Surrogate-model predictions

- polar orthorhombic HfO2, Sn substituting for Hf as a nearest neighbour of N occupying one O site: ML-predicted HSE06 binding energy (Fermi level at the conduction band's bottom) -0.36 eV
- 3C-SiC (F-43m), substitutional aluminum on the silicon sublattice paired with a N_i interstitial: ML-HSE06 association energy for Al_Si(0) + N_i(+2) → Al_Si–N_i(+2) 1.38 eV
- hexagonal La2O3, nearest-neighbor pair of a zirconium atom occupying a lanthanum site and sulfur substituting for oxygen: ML-HSE06 fixed-charge binding energy (q = +1) 0.66 eV
- silicon, single Sb atom replacing Si paired with an interstitial Fe atom at nearest-neighbour distance: surrogate HSE06 pair binding energy at total charge +1 0 eV
- sapphire (Al2O3), first-neighbour pair formed by one Li atom in place of a host Al atom and Mg occupying one Al site: ML-HSE06 binding energy (positive if they attract) (Fermi level at the conduction band's bottom) -0.99 eV
- wurtzite GaN, In on Ga's site next to interstitial C: estimated HSE06 energy released by the reaction In_Ga(0) + C_i(+2) → In_Ga–C_i(+2) 0.09 eV
- monoclinic ZrO2 (P21/c), carbon at an oxygen site next to a beryllium interstitial: ML-HSE06 complex binding energy for total charge +6 -0.73 eV
- quartz (SiO2) (P3221), single P atom replacing Si with a single Cu interstitial as its nearest neighbour: estimated HSE06 binding energy in the neutral charge state 3.88 eV
- InGaZnO4 (P2/m), nearest-neighbor pair of a vacancy on the Ga site and Si in place of one Zn atom, an ordered alloy: ML-predicted HSE06 energy gain upon Si_Zn(+2) + v_Ga(-3) → Si_Zn–v_Ga(-1) 2.28 eV